{"formula": "LaPa3N6", "sg": "#11", "case": "substitutional hafnium on the lanthanum site (Hf_{La})", "xc": "ML-r2SCAN with HSE06 band edges", "remark": "further charges may be stable", "transition level above valence band (0/-1) [eV]": 2.10}
{"formula": "Rb2Bi2(SeO3)3F2", "sg": "#8", "case": "substitutional nitrogen on the oxygen site (N_{O})", "xc": "ML-r2SCAN with HSE06 band edges", "remark": "further charges may be stable", "transition level above valence band (0/-1) [eV]": 1.48}
{"formula": "CuBSe2", "sg": "I-42d", "case": "N on Se's site", "xc": "ML-r2SCAN with HSE06 band edges", "remark": "further charges may be stable", "transition level above valence band (0/-1) [eV]": 0.05}
{"formula": "Li3Be3As2P", "sg": "#129", "case": "substitutional boron on the arsenic site (B_{As})", "xc": "ML-r2SCAN with HSE06 band edges", "remark": "further charges may be stable", "transition level above valence band (0/-1) [eV]": 0.24}